compound & space group & functional & interband part of Im ε(ω) at a photon energy of 5 eV \\
\hline
ScW$_{5}$Al$_{6}$ & Immm & ML-DFT-r2SCAN & 10.4 \\